Estimated by a model fitted to DFT

Ti2N (101) covered by Sr (111) was studied in ML-r2SCAN+rVV10 (remark: this method has passed no lab check, and failed one on pairs that react), where its ideal work of separation equals 1.5 J/m².
Imm2 Cu2SnTe3(010) on Pm-3m VIr3(110) was studied in ML-r2SCAN+rVV10, where its ideal work of separation equals 2.4 J/m².
MgTiO3 (10−14) covered by Ag (001) was studied in ML-r2SCAN+rVV10 (remark: this method failed a lab check: a work of adhesion's change between two substrates), where its ideal work of separation equals 0.7 J/m².
Within ML-r2SCAN+rVV10, hexagonal MnAs (10-10) on cubic PbTiO3 (110) (remark: this method failed a lab check: work of separation) is found to have an ideal work of separation of 0.8 J/m².
hexagonal MoC (10-10) on orthorhombic BaPdS2 (010) was studied in ML-r2SCAN+rVV10 (remark: this method failed a lab check: work of separation), where its ideal work of separation equals 1 J/m².
Within ML-r2SCAN+rVV10, fcc Al (111) on monoclinic ZnWO4 (010) (remark: this method failed a lab check: work of separation) is found to have an ideal work of separation of 0.9 J/m².
Mg-terminated KMgF3 (001) covered by Cu3Au (111) was studied in ML-r2SCAN+rVV10 (remark: this method failed a lab check: a work of adhesion's change between two substrates), where its ideal work of separation equals 0.5 J/m².
orthorhombic SrCaGe (001) on tetragonal Ba2SnO4 (001) was studied in ML-r2SCAN+rVV10, where its ideal work of separation equals 0.8 J/m².
Within ML-r2SCAN+rVV10, P-1 Fe3Al2Si3(001) on P63/mmc WSe2(0001) is found to have an ideal work of separation of 0.8 J/m².
hexagonal Cd (0001) on orthorhombic LaRh (010) was studied in ML-r2SCAN+rVV10, where its ideal work of separation equals 1.5 J/m².
P63/mmc V2GaC(0001) on I-42d SiO2(100) was studied in ML-r2SCAN+rVV10 (remark: this method failed a lab check: work of separation), where its ideal work of separation equals 3 J/m².
P63/mmc Co(10-11) on R-3m Ba3P2O8(0001) was studied in ML-r2SCAN+rVV10 (remark: this method failed a lab check: work of separation), where its ideal work of separation equals 0.4 J/m².
Within ML-r2SCAN+rVV10, hcp Er (0001) on rhombohedral KPrO2 (0001) (remark: this method failed a lab check: work of separation) is found to have an ideal work of separation of 0.4 J/m².
orthorhombic Y3Ge5 (011) on orthorhombic CaZrO3 (010) was studied in ML-r2SCAN+rVV10 (remark: this method failed a lab check: work of separation), where its ideal work of separation equals 1.6 J/m².
Within ML-r2SCAN+rVV10, monoclinic Nb2Se3 (10-1) on cubic LaMg2 (110) is found to have an ideal work of separation of 1.7 J/m².
hexagonal NbB2 (10-11) on hexagonal Ru (10-10) was studied in ML-r2SCAN+rVV10, where its ideal work of separation equals 4.9 J/m².